Estimates for ideal, clean interfaces

ML-predicted r²SCAN+rVV10 gives P63/mmc Re(0001) on Fm-3m K2Se(111) (remark: this method failed a lab check: work of separation) a work of separation per unit area of 0.58 J m⁻².

ML-predicted r²SCAN+rVV10 gives the CoPt(001) [P4/mmm]/LaTaO₄(100) [P2₁/c] interface (remark: this method failed a lab check: work of separation) a work of separation per unit area of 1.24 J m⁻².

ML-predicted r²SCAN+rVV10 predicts that the CuAlO₂(011̄2) [R3̄m]/NaO(101̄0) [P6̄2m] interface has a work of separation per unit area of 1.55 J m⁻².

ML-predicted r²SCAN+rVV10 gives R-3m MoB2(10-11) on P-6m2 WC(10-10) a work of separation per unit area of 5.82 J m⁻².

ML-predicted r²SCAN+rVV10 predicts that the ZrN(100) [Fm3̄m]/RbCaF₃(110) [Pm3̄m] interface (remark: this method failed a lab check: work of separation) has a work of separation per unit area of 0.89 J m⁻².

ML-predicted r²SCAN+rVV10 predicts that the Ni₃S₂(101̄1) [R32]/RuB₂(110) [Pmmn] interface has a work of separation per unit area of 2.06 J m⁻².

ML-predicted r²SCAN+rVV10 gives the Ti₃AlN(110) [Pm3̄m]/TmAu(110) [Pm3̄m] interface a work of separation per unit area of 3.14 J m⁻².

ML-predicted r²SCAN+rVV10 predicts that the FePt(101) [P4/mmm]/LiF(100) [Fm3̄m] interface (remark: this method failed a lab check: work of separation) has a work of separation per unit area of 0.45 J m⁻².

ML-predicted r²SCAN+rVV10 gives the W-ended CuAl2-type W₂B(001)/CuZn(110) interface (remark: this method has passed no lab check, and failed one on pairs that react) an interface separation energy of 3.99 J m⁻².

ML-predicted r²SCAN+rVV10 predicts that the ScAl₃(111) [Pm3̄m]/SiO₂(101) [I4̄2d] interface (remark: this method failed a lab check: work of separation) has a work of separation per unit area of 2.09 J m⁻².

ML-predicted r²SCAN+rVV10 gives the NiSb(101̄1) [P6₃/mmc]/WN(101̄0) [P6̄m2] interface a work of separation per unit area of 1.77 J m⁻².

ML-predicted r²SCAN+rVV10 gives Fm-3m Al(100) on I-4 Ni3P(100) a work of separation per unit area of 3.22 J m⁻².